Approximate values: calculated results with some random noise added.

According to approximate HSE, the (−1/−2) double acceptor level below the conduction band for the complex formed by gallium at a substitutional site and boron at a substitutional site in diamond cubic Si equals about 0.65 eV.
For reference, the approximate r²SCAN interface segregation energy with respect to a bulk-like site in Al0.25Ga0.75N for substitutional Ge on the Al or Ga site at the Al0.25Ga0.75N/GaN(0001) heterointerface (impurity sheet density 0.95×10¹⁴ cm⁻²) is about -0.12 eV.
Entry for a film of P4_12_12 TeO2(110) on Fm-3m CaF2(111): approximate r2SCAN+rVV10 with HSE06 band edges conduction band offset of TeO2 with respect to CaF2 = -2.4 eV.
We consider a Ru (21-30) grain boundary with co-segregated O (interstitial position 1) and C (interstitial position 2), for which the approximate r2SCAN (Ansatz, on a learned potential's structure, mesh ang: 32) energy of segregation per defect is about -1.50 eV.
Property: migration barrier in all three dimensions; system: migration of the germanium interstitial in zinc blende CdTe (F-43m, 2+ charge state); approximate HSE value: about 1.50 eV.
The approximate PBE0 functional places the (+1/0) donor level above the valence band for the complex formed by a vacancy on the germanium sublattice and germanium-site arsenic in rutile GeO2 (P4_2/mnm) (remark: As_Ge–v_Ge(+1) can rearrange into a lower defect; the host may rearrange around As_Ge–v_Ge(+1); the host may rearrange around As_Ge–v_Ge(0); As_Ge–v_Ge can rearrange into a lower defect) at 1.58 eV.
Evaluating the conduction band offset of AlInN2 with respect to Ca4P2O for a film of Pmc2_1 AlInN2(100) [wurtzite (11-20)] on I4/mmm Ca4P2O(110) with approximate r2SCAN+rVV10 with HSE06 band edges gives -0.48 eV.
At the approximate r²SCAN level, the pairing energy (positive if bound) for (Nb_{Zr}–H_{i})[0] from Nb_{Zr}[+1] + H_{i}[−1] for Nb on Zr's site next to interstitial H in monoclinic ZrO2 (P21/c) is about 0.6 eV.
Our approximate HSE estimate of the metastable (+3/+2) triple donor level below the conduction band for the complex formed by oxygen-site sulfur and hafnium-site aluminum in monoclinic HfO2 (remark: a level of Al_Hf–S_O may be missing) is 2.2 eV.
We consider the complex formed by a vacancy on the oxygen sublattice and titanium-site magnesium in rutile TiO2 (remark: sensitive to the host's soft mode), for which the approximate r²SCAN minimum computed energy of the pair at 4.57 Å relative to the pair at its shortest separation (total charge 0) is 0.39 eV.
Our approximate r2SCAN+rVV10 estimate of the ideal work of separation (W_sep) for a C2/m Ni3Sn4(100)/Im-3m Nb(100) junction is 3.96 J/m².
With exchange and correlation described by approximate HSE, the metastable (+8/+7) transition level below the conduction band for the complex formed by oxygen-site carbon and oxygen-site carbon in o-HfO2 (Pca2_1) (remark: the host may rearrange around C_O–C_O(+8); C_O–C_O(+8) may not be converged; a level of C_O–C_O may be missing) is 4.43 eV.
What does approximate r2SCAN+rVV10 with HSE06 band edges give for the valence band offset of In2Se3-oct with respect to In2Se3-tet of 1L-In2Se3-tet/1L-In2Se3-oct (remark: unreliable, as it has next to no gap; this method failed a lab check: barrier for holes)? -1.13 eV.
Approximate HSE | the complex formed by hafnium-site yttrium and hafnium-site aluminum in monoclinic ordered Hf0.5Zr0.5O2 (Pc, ordered alloy) (remark: the host may rearrange around Al_Hf–Y_Hf(0); the host may rearrange around Al_Hf(+1); the host may rearrange around Y_Hf(+1)) | pairing energy (positive if bound) for Fermi level at the host's own trapped hole's level | 1.05 eV
Approximate r2SCAN (Ansatz, relaxing) energy of segregation per defect for a Σ5(310) grain boundary in cobalt with carbon segregated to interstitial site 1: about -1.29 eV.
According to approximate HSE06+SOC, the conduction band offset of Al0.6875Ga0.3125Sb with respect to AlAs0.0625Sb0.9375 for AlAs0.0625Sb0.9375/Al0.6875Ga0.3125Sb on AlAs0.0625Sb0.9375(001) equals about 0.13 eV.
Using approximate r²SCAN, we find that the interface segregation energy with respect to a bulk-like site in In0.5Ga0.5As for substitutional Sn on the Al, Ga or In site at the In0.5Al0.5As/In0.5Ga0.5As(001) heterointerface (impurity sheet density 0.72×10¹⁴ cm⁻²) is 0.04 eV.
The approximate r²SCAN prediction for the highest transition-state energy among solute hops of migration of the W_{Al}–V_{Al} pair in fcc Al (Fm-3m) is 3.0 eV.
